Surrogate-model predictions

ML-estimated r2SCAN+rVV10 run on hexagonal TiSe(10-10)/tetragonal WO3(001) (remark: this method failed a lab check: work of separation) finished: interfacial work of separation = 0.92 J m⁻²
ML-estimated r2SCAN+rVV10 run on orthorhombic HfSi(210)/cubic VN(100) finished: interfacial work of separation = 2.04 J m⁻²
ML-estimated r2SCAN+rVV10 run on R-3m PtCoO2(01-12) on P21/c NdPO4(001) (remark: this method failed a lab check: work of separation) finished: interfacial work of separation = 1 J m⁻²
ML-estimated r2SCAN+rVV10 run on rhombohedral LiRhO2(0001)/rhombohedral CsICl2(01-12) finished: interfacial work of separation = 0.43 J m⁻²
ML-estimated r2SCAN+rVV10 run on cubic LaH2(110)/cubic Mg2Si(111) (remark: this method failed a lab check: work of separation) finished: interfacial work of separation = 1.22 J m⁻²
ML-estimated r2SCAN+rVV10 run on cubic CeO2(110)/cubic RbI(100) finished: interfacial work of separation = 0.35 J m⁻²
ML-estimated r2SCAN+rVV10 run on orthorhombic TiB(210)/cubic LaH2(110) finished: interfacial work of separation = 1.75 J m⁻²
ML-estimated r2SCAN+rVV10 run on cubic LaTe(100)/cubic Ti3AlN(100) finished: interfacial work of separation = 1.26 J m⁻²
ML-estimated r2SCAN+rVV10 run on trigonal Ta2C(0001)/cubic GaAs(111)B (remark: this method failed a lab check: work of separation) finished: interfacial work of separation = 3.35 J m⁻²
ML-estimated r2SCAN+rVV10 run on cubic Co2MnSi(110)/trigonal GeO2(10-10) (remark: this method failed a lab check: work of separation) finished: interfacial work of separation = 2.22 J m⁻²
ML-estimated r2SCAN+rVV10 run on hexagonal ZrNi3(10-11)/hexagonal Ru(0001) finished: interfacial work of separation = 4.31 J m⁻²
ML-estimated r2SCAN+rVV10 run on hexagonal NbSi2(0001)/rhombohedral Ga2O3(0001) (remark: this method failed a lab check: work of separation) finished: interfacial work of separation = 1.63 J m⁻²
ML-estimated r2SCAN+rVV10 run on cubic BN(110)/tetragonal HfO2(001) finished: interfacial work of separation = 1.47 J m⁻²
ML-estimated r2SCAN+rVV10 run on Cmcm ZrTe5(010) on Cmc21 Cs2S3(110) (remark: this method failed a lab check: work of separation) finished: interfacial work of separation = 0.23 J m⁻²
ML-estimated r2SCAN+rVV10 run on orthorhombic ZrSi(111)/hexagonal TaB2(10-11) finished: interfacial work of separation = 2.45 J m⁻²
ML-estimated r2SCAN+rVV10 run on Fd-3m MgCu2(111) on I4/mmm Ba2ZrO4(001) (remark: this method failed a lab check: work of separation) finished: interfacial work of separation = 1.43 J m⁻²
ML-estimated r2SCAN+rVV10 run on film of CuZn(110) on Sr-terminated SrSnO3(010) (orthorhombic perovskite structure) (remark: this method failed a lab check: a work of adhesion's change between two substrates) finished: interfacial work of separation = 0.8 J m⁻²
ML-estimated r2SCAN+rVV10 run on cubic ZrMo2(100)/hexagonal Zr5Si3(10-10) finished: interfacial work of separation = 4.07 J m⁻²
ML-estimated r2SCAN+rVV10 run on film of Pb(111) on Sr-terminated SrSnO3(010) (orthorhombic perovskite structure) (remark: this method failed a lab check: a work of adhesion's change between two substrates) finished: interfacial work of separation = 0.65 J m⁻²
ML-estimated r2SCAN+rVV10 run on Rh(001) on BaO-ended BaSnO3(001) (cubic perovskite structure) (remark: this method failed a lab check: a work of adhesion's change between two substrates) finished: interfacial work of separation = 1.05 J m⁻²
ML-estimated r2SCAN+rVV10 run on I41md NbAs(001) on Pm-3m TaIr3(100) finished: interfacial work of separation = 5.3 J m⁻²
ML-estimated r2SCAN+rVV10 run on Nb(110) on Ni2B(112) (CuAl2 structure) (remark: this method has passed no lab check, and failed one on pairs that react) finished: interfacial work of separation = 4.66 J m⁻²
ML-estimated r2SCAN+rVV10 run on hexagonal WB2(0001)/cubic ZnSe(111)B (remark: this method failed a lab check: work of separation) finished: interfacial work of separation = 2.94 J m⁻²
ML-estimated r2SCAN+rVV10 run on cubic AuZn(110)/hexagonal Re(10-10) finished: interfacial work of separation = 3.37 J m⁻²